Neural-network predictions (not first-principles results):

compound, space group, method, result
Be3Mo2Sb, P6_3/mmc, ML-r²SCAN, compression modulus 171 GPa
hafnium triselenide (001) (P2_1/m) with a silicon(100) (Fd-3m) overlayer, -, ML-r2SCAN+rVV10 with HSE06 band edges, valence band offset Ev(Si) − Ev(HfSe3) 0.04 eV